{"formula": "(101) Mg1 Si1 surface", "sg": "#62", "xc": "ML-r²SCAN+rVV10", "E_vac − EF [eV]": 3.37}
{"formula": "(210) Fe1 In2 Mg2 Ru1 surface", "sg": "#134", "xc": "ML-r2SCAN", "E_vac − EF [eV]": 3.92}